# Neural-network predictions for real and hypothetical materials

- FeB4/ZnTe(110) metal-semiconductor junction: ML-r2SCAN with HSE06 band edges (remark: this method failed a lab check) electron Schottky barrier 1.0 eV
- LaMnSbO6 in P312, No. 149: ML-HSE electronic part of the relative permittivity (εel) 4.3
- CaFe4(AsO4)2(SO4)4 in P-1: ML-r2SCAN+rVV10 B0 60 GPa
- Ac3Th6Zn7GeB4 in I4mm, No. 107: ML-r²SCAN intrinsic resistivity at 300 K 113 μΩ cm
- a-(HfO2)0.684(Nb2O5)0.316: ML-r²SCAN (remark: a learned potential made the glass) static dielectric constant 20
- VAg2 in I4/mmm, No. 139: ML-r²SCAN (remark: without LO-TO splitting) ω_max(Γ) 235 cm^-1
- NiMnSi2O6 in P21/c, No. 14: ML-HSE predicted electronic band gap 4.5 eV
- GeSO3 in I4/mmm, No. 139: ML-r2SCAN+U mh* 2.0 m0
- KCl(110) (Fm-3m)/Cd2SnO4(010) (Imma) [spinel (110)] junction, coincidence cell 2: ML-r2SCAN+rVV10 with HSE06 band edges valence band offset (KCl relative to Cd2SnO4) -1.5 eV
- GaAs/ZnMgSe (68.75% Zn) heterostructure, coherently strained to (001)-oriented Al0.125Ga0.875As: ML-HSE06 + SOC (remark: this method failed a lab check) valence band offset (GaAs relative to Zn0.6875Mg0.3125Se) 1.2 eV
- Sr6B3Cu8FeO22 in P2/m, No. 10: ML-r2SCAN+U B0 129 GPa
- (001) NaBi14Ga3S12 surface in Cm, No. 8: ML-r²SCAN energy of hydrogen adsorption with the regularized-restored SCAN (r²SCAN) functional 0.2 eV